crystal & symmetry & system & method & remark & result \\
\hline
junction between Si$_{0.28125}$Ge$_{0.59375}$Sn$_{0.125}$ and In$_x$Ga$_{1-x}$As (x = 0.3125), (001) orientation, at the in-plane lattice constant of GaAs & - & - & ML-HSE06 + SOC & this method failed a lab check & band offset CBM(In$_{0.3125}$Ga$_{0.6875}$As) − CBM(Si$_{0.28125}$Ge$_{0.59375}$Sn$_{0.125}$) -0.30 eV \\
Sr$_5$Sb$_2$O$_2$ & C2/m & - & ML-r2SCAN+rVV10 & - & electron effective mass 0.60 m_0 \\
Ti2Ga5Ge & P4/nmm & - & ML-r2SCAN meta-GGA & - & plasma frequency 4.28 eV \\
Sr$_2$HgB$_2$O$_6$ & R-3m & - & ML-r2SCAN meta-GGA & - & ε$_∞$ 3.30 \\
Be4ZnSe5 & I-4 & (120) surface & ML-r2SCAN+rVV10 & - & ionization energy 6.23 eV \\
amorphous Ga-doped SiO$_2$ (7 cation % Ga) & - & - & ML-r2SCAN+rVV10 & a learned potential made the glass & Young modulus 67 GPa \\
potassium calcium vanadium oxide (K$_2$CaV$_2$O$_7$) & P4$_2$/mnm & - & ML-r2SCAN meta-GGA & without LO-TO splitting & highest phonon wavenumber at q = 0 (without LO–TO splitting) 977 cm⁻¹ \\
interface between a-Ti$_2$Ga$_2$O$_7$ and single-layer MoS$_2$ & - & - & ML-r2SCAN with hybrid band edges & a learned potential made the glass; this method failed a lab check & conduction band offset (CBO, Ti$_2$Ga$_2$O$_7$ relative to MoS$_2$) 0.96 eV \\
AgSb$_2$GaS$_4$ & I-4 & - & ML-r2SCAN meta-GGA & - & hole eff. mass 0.96 m_0 \\
SmSnSbO6 & P-31c & at 300 K & ML-r2SCAN meta-GGA & - & lattice thermal conductivity κ$_{pure}$ of isotopically pure material 10.1 W/m·K \\
niobium telluride (Nb$_2$Te$_5$) & C2/m & - & ML-r2SCAN+rVV10 & - & heat of formation -0.46 eV per atom \\
magnesium palladium silicide (Mg$_3$PdSi$_4$) & P2$_1$/m & neutral Pd vacancy, Pd-rich & ML-r2SCAN meta-GGA & - & E$_{form}$ 2.36 eV \\
C10H8CaCuO11 & C2/c & - & ML-HSE06 hybrid DFT & - & ε$_∞$ 2.74 \\
ordered Mg$_{0.5}$Cd$_{0.25}$Zn$_{0.25}$Te & Cm & (30-1) facet & ML-r2SCAN+rVV10 & - & γ$_{surf}$ 0.43 J/m2 \\
zinc indium selenide (Zn$_4$In$_6$Se$_{13}$) & I-43m & - & ML-rev-vdW-DF2 & - & heat of formation -0.55 eV per atom \\
Hf & P63/mmc & dilute Y solute & ML-r2SCAN meta-GGA & - & solution enthalpy referenced to the pure solute element 0.64 eV \\
SnSb$_2$Te$_4$(0001)/GaAs(111)B heterostructure, coincidence cell 2 & - & - & ML-r2SCAN+rVV10 with HSE06 band edges & - & band offset VBM(SnSb$_2$Te$_4$) − VBM(GaAs) -0.41 eV \\
baddeleyite-structured ZrO$_2$(111)/AgMg(110) interface & - & - & ML-r2SCAN+rVV10 with HSE06 band edges & - & n-type SBH 0.86 eV \\
zinc cobalt oxide (ZnCo$_2$O$_5$) & C2/m & - & ML-r2SCAN+U & - & hole eff. mass 2.64 m_0 \\
junction between AlAs$_{1-x}$P$_x$ (x = 0.75) and GaAs$_{1-x}$Sb$_x$ (x = 0.4375), (110) orientation, at the in-plane lattice constant of Ge & - & - & ML-HSE06 + SOC & this method failed a lab check & band offset CBM(GaAs$_{0.5625}$Sb$_{0.4375}$) − CBM(AlAs$_{0.25}$P$_{0.75}$) 0.19 eV \\
rubidium europium molybdenum oxide (Rb$_5$EuMo$_4$O$_{16}$) & P2/m & - & ML-HSE06 hybrid DFT & without LO-TO splitting & highest phonon wavenumber at q = 0 (without LO–TO splitting) 982 cm⁻¹ \\
NaSm3Ho2TiS10 & P63 & - & ML-r2SCAN meta-GGA & - & static ε$_r$ 20.4 \\
ordered Zr$_{0.875}$Ti$_{0.125}$O$_2$ & P-1 & (01-1) facet, from the bulk band edges & ML-r2SCAN meta-GGA & - & ionization energy 6.72 eV \\
zirconium (Zr) & P6$_3$/mmc & dilute Co solute & ML-r2SCAN meta-GGA & - & solution enthalpy referenced to the pure solute element 1.00 eV \\
a-Ga-Zn-Sn-Si-O (cation ratio Ga:Zn:Sn:Si = 33:28:25:14) & - & - & ML-r2SCAN+rVV10 & a learned potential made the glass & formation energy -1.98 eV per atom \\
P-3m1 Ge2As2Te5(0001) on P41212 SiO2(101) & - & - & ML-r2SCAN+rVV10 & this method failed a lab check & work of separation (WoS) 0.82 J/m2 \\
Ru$_2$SrGeN & Cmcm & (011) facet & ML-r2SCAN meta-GGA & - & work function Φ 3.01 eV \\
a-Al$_{22.5}$Zr$_{9.9}$Hf$_{3.8}$Si$_{1.9}$O$_{55.7}$N$_{6.2}$ & - & - & ML-r2SCAN+rVV10 & a learned potential made the glass & Young modulus 150 GPa \\
yttrium copper sulfide (YCuS$_2$) & P3m1 & at 300 K & ML-r2SCAN+rVV10 & - & lattice thermal conductivity κ$_{pure}$ of isotopically pure material 4.1 W/m·K \\
ordered Rb$_{0.5}$Na$_{0.5}$H$_2$Pd$_3$ & Cmmm & - & ML-HSE06 hybrid DFT & - & predicted band gap 0.00 eV \\
ordered Ba$_{0.5}$Sr$_{0.25}$Ca$_{0.25}$Ga$_2$ & Immm & - & ML-r2SCAN meta-GGA & - & plasma frequency 2.78 eV \\
YbO_x-inserted amorphous SiO$_2$/HfO$_2$ at a cation dose of 10.9×10¹⁴ cm⁻² & - & - & ML-r2SCAN meta-GGA & a learned potential made the glass; this method failed a lab check; the HfO2 is largely crystalline & ΔV$_{th}$ -0.253 V \\